Rough figures, taken from calculations and perturbed at random

{"compound": "monoclinic HfO2", "system": "Ta_Hf–Sc_Hf", "method": "approximate HSE06", "double acceptor level (-/2-) below Ec [eV]": 0.49}